Estimates, from a fitted model

# ML-estimated refraction index; ML-estimated electronic permittivity; ML-estimated thermal conductivity [W m⁻¹ K⁻¹]; ML-estimated band gap [eV]; ML-estimated Young's modulus [GPa]
Na3CoCl4O13 is 1.5, 2.45, 1.6, 4.38, 34.6
SF2 is 1.5, 2.40, 1.8, 4.25, 15.0
Cs2BaF4 (I4/mmm) is 1.5, 2.21, 0.9, 9.45, 31.4
AlH2PbO2Br3 is 1.9, 3.58, 0.80, 4.15, 26.6
Cs8PCN3O4 is 1.8, 3.14, 0.66, 2.43, 19.6
KTb4TiGaO10 is 2.0, 3.90, 1.7, 3.75, 168
Sr2Pb2EuCu3O8 is 2.7, 7.1, 2.1, 1.24, 134
Pb0.552Cd0.2048Ca0.0683Sr0.175F2 is 1.7, 2.81, 0.70, 5.56, 66
K3GeF7 (P4/mbm) is 1.4, 1.91, 1.2, 7.64, 36.0
CsCoTiO4 is 1.9, 3.68, 2.0, 2.02, 73
NaHgBr3(H2O)2 is 1.8, 3.04, 0.65, 3.56, 17.7
CaIF is 1.8, 3.34, 2.3, 6.21, 36.2
CeHgPO is 3.4, 10.3, 1.9, 0.91, 89
K0.91Na0.09FeS2O8 is 1.7, 2.93, 3.3, 2.58, 64
Mn3Fe2O6 is 2.3, 5.6, 6.9, 1.78, 140
KPr(WO4)2 is 2.0, 4.04, 2.5, 4.19, 94
Ca5As3ClO12 is 1.7, 2.98, 2.2, 5.40, 92
KRbSeO4 is 1.5, 2.39, 1.2, 5.18, 32.3
FeC2N2 is 1.8, 3.39, 6.1, 3.99, 52
Na2BH4BrO4 is 1.5, 2.41, 1.6, 5.86, 47.8
I0.8Rh0.2F3 is 1.7, 3.00, 1.1, 2.34, 25.3
(NH4)2FeBr4 (P4/mmm) is 1.8, 3.17, 1.3, 2.80, 21.8
LiMgF3 is 1.4, 1.89, 6.8, 11.84, 125
Rb6Mg2C4SO16 (Fd-3) is 1.5, 2.40, 1.1, 6.78, 53